formula & theory & remark & work of separation [J/m²] \\
\hline
R-3m RbTmS2(0001) on Pm-3m LuMg(110) & ML-r2SCAN+rVV10 & this method failed a lab check & 0.20 \\
rhombohedral RbLuS2 (10-14) deposited on tetragonal CuBSe2 (110) & ML-r2SCAN+rVV10 & this method failed a lab check & 0.43 \\